| Formula | Theory | Unrelaxed work of separation W_sep [J/m2] |
|---|---|---|
| Co(10-10)/ML Sb2Te3 junction | ML-r2SCAN+rVV10 | 2.26 |
| Sn(101)/ML HfSe2 junction | ML-r2SCAN+rVV10 | 0.39 |
| monolayer PbI2 on Ir(111) | ML-r2SCAN+rVV10 | 0.45 |
| Pt(111)/ML BiOBr junction | ML-r2SCAN+rVV10 | 0.48 |
| NiSi2(110)/ML ZrNCl junction | ML-r2SCAN+rVV10 | 0.28 |
| Mg(10-10)/ML arsenene junction | ML-r2SCAN+rVV10 | 0.53 |
| monolayer GeS on Sb(0001) | ML-r2SCAN+rVV10 | 0.32 |
| monolayer antimonene on CoSi2(110) | ML-r2SCAN+rVV10 | 1.36 |
| monolayer ZrS3 on Pt(110) | ML-r2SCAN+rVV10 | 2.29 |
| Sc(0001)/ML WSe2 junction | ML-r2SCAN+rVV10 | 1.82 |
| Zr(0001)/ML MoSe2 junction | ML-r2SCAN+rVV10 | 2.21 |
| monolayer GaSe on PdTe2 | ML-r2SCAN+rVV10 | 0.25 |